Task: estimate the ML-DFT (r2SCAN) result for ZrRu6Sn4 (space group P-6m2).
Answer: mean interband ε2 from 800 to 2500 nm 43.6

Q: What does ML-DFT (r2SCAN) give for MnFeGa2 (space group P-1)?
A: The longitudinal sound speed is 4.91 km/s.

Q: What does ML-HSE06 + SOC give for Hg0.3125Zn0.6875S0.625Se0.375/In0.0625Ga0.9375As, coherently strained to (001)-oriented GaAs?
A: The estimated second layer's gap is 1.20 eV.

Task: estimate the ML-r²SCAN+U result for CaV(BO3)2 (space group P-1) (at 300 K).
Answer: isochoric heat capacity 2.53 MJ/(m³ K)